TiN(100) (Fm-3m) deposited on AlAs(110) (F-43m); ML-r2SCAN+rVV10 with HSE06 band edges (remark: this method failed a lab check); Schottky barrier to the conduction band 0.9 eV
Te61As39 glass; ML-r2SCAN+rVV10 (remark: a learned potential made the glass); mass density (ρ) 5.4 g/cm³
NaZnAs (space group P4/nmm), (001) surface plane; ML-r2SCAN+rVV10; ionization potential (IP) 2.5 eV
Zn3BeTe4 (space group I-42m), Al_Be center, at the allowed chemical potentials that minimize its formation energy; ML-r2SCAN+rVV10 with HSE06 band edges (remark: further charges may be stable); formation energy ΔE_f with the Fermi level at the center of the bandgap 0.5 eV
Nb3Sb2Te5 (space group I-43m), H_i center; an ML model of the study of a defect (r2SCAN+rVV10, against HSE06's band edges) (remark: further charges may be stable); E_form (mid-gap Fermi level, growth conditions favoring the defect) 1.5 eV
YV2Ni9 (space group P4/mmm); ML-r²SCAN; unscreened plasma frequency 2.3 eV
IrNi on a HfO2 substrate; ML-r²SCAN (remark: a learned potential made the glass; this method failed a lab check); Φ_m,eff 4.6 eV
In0.85Bi0.15O1.5 glass; ML-r2SCAN+rVV10 (remark: a learned potential made the glass); Young's modulus (Y) 92 GPa
Al(100) (Fm-3m) deposited on Pd3P2S8(0001) (P-3m1); ML-r2SCAN+rVV10 with HSE06 band edges (remark: this method failed a lab check); Schottky barrier to the conduction band 0.5 eV
Se52Sb32As16 glass; ML-r2SCAN+rVV10 (remark: a learned potential made the glass); mass density (ρ) 5.1 g/cm³
MgRuO3 (space group Pnma), (010) surface plane; ML-r²SCAN; r²SCAN adsorption energy of CO -1.7 eV
Gd2S2ICl (space group Pmm2); ML-HSE06; estimated band-gap energy 3.5 eV
Mg3HfO5 (space group Pmn21); ML-r2SCANh; low-frequency dielectric constant 19
Cs2KInF6 (space group Fm-3m); ML-r2SCAN+rVV10; E_form -3.1 eV/atom
Fm-3m Ca(111) on C2/c Bi2Ti4O11(201); ML-r2SCAN+rVV10 (remark: this method failed a lab check); work of separation per unit area 3.3 J m⁻²
Ti0.7Sc0.3O1.85/4H-SiC; ML-r2SCAN with hybrid band edges (remark: a learned potential made the glass; this method failed a lab check); conduction band offset (barrier for electrons) -0.3 eV